Properties predicted by machine learning for known or invented materials.

We ran ML-r2SCAN on cubic Mg₁₄Ag₁₃ (#221) and found that its B0 is 68 GPa. We ran ML-r2SCAN on monoclinic Nb₄CdBiBrO₁₂ (#11) and found that its ε_elec from r2SCAN is 5.6. We ran ML-r2SCAN on trigonal RhPtBi₂ (#164) and found that its shear modulus is 36 GPa. When a GdSi contact to F-terminated diamond(110) is calculated with ML-r2SCAN with HSE06 band edges (remark: this method failed a lab check; 4f levels left out), the ΦBn is 0.7 eV. When trigonal NiTcSbO₇ (#147) is calculated with ML-r2SCAN, the B0 is 43 GPa. We ran ML-r2SCAN+rVV10 on I4/mmm SrO2(001) on Cmcm ScGe(010) (remark: this method failed a lab check) and found that its work of separation per unit area is 4.5 J m-2. When bilayer AlS is calculated with ML-r2SCAN+rVV10 (remark: this method failed a lab check), the separation energy per unit area is 0.23 J m-2. When a substitutional phosphorus impurity at the sulfur site in monoclinic titanium trisulfide (#11) is calculated with ML-HSE06 (remark: further charges may be stable), the (−/0) defect level above the top of the valence band is 0.5 eV. We ran ML-r2SCAN+rVV10 with HSE06 band edges on Mo₂B(101) (I4/mcm)/CaMg₂Sb₂(0001) (P3̄m1), coincidence cell 3 (remark: this method failed a lab check) and found that its ΦBn is 0.4 eV. When a LaPt₂ contact to BP(110) is calculated with ML-r2SCAN, the interface energy E_int is 1.2 J m-2. When pyrochlore samarium zirconate is calculated with ML-r2SCAN, the me* is 0.8 m_e. When trigonal Mg₂V₂C (#164) is calculated with ML-LDA, the predicted bandgap is 0.0 eV.